According to an ML model of the study of adsorption in HSE06+D4 (starting from r2SCAN's structures), a Sr2Li4Mg2Ge3Se12(001) slab [Imm2, no. 44] has an adsorption energy E_ads of CO calculated using HSE06 with the D4 dispersion correction of -0.48 eV.
At the ML-DFT (r2SCAN) level, LaLu2O3N [P3, no. 143] shows a static dielectric constant ε_0 of 23.4.
At the ML-r2SCAN+rVV10 level, Tl2Pd3PtS6 [P-3m1, no. 164] shows a mean κ_lat at 300 K with no phonon–isotope scattering (r2SCAN phonon BTE) of 2.09 W/mK.
At the ML-hybrid DFT (HSE06) level, a MgAl2O4(010) slab [Pc, no. 7] (from the bulk band edges) shows an ionisation energy of 8.05 eV.
According to ML-HSE06 + SOC, Si0.84375Ge0.15625/Zn0.25Cd0.625Mg0.125S on GaSb(110) (remark: this method failed a lab check) has a VBM of the first layer relative to the second layer of 1.49 eV.
At the ML-r2SCAN+rVV10 with HSE06 band edges level, a Pd(111) contact to single-layer ZrS3 (remark: this method failed a lab check) shows a Φ_Bn of 0.43 eV.
According to ML-r2SCAN+rVV10, the Pd(001)/andalusite-structured Al2SiO5(001) interface (remark: this method failed a lab check) has a reversible work per unit area to separate the interface into two free surfaces of 1.04 J/m^2.
At the ML-r2SCAN+rVV10 level, amorphous Si28.8Al3.1B2.4O65.8 (remark: a learned potential made the glass) shows a density ρ of 2.22 g/cm3.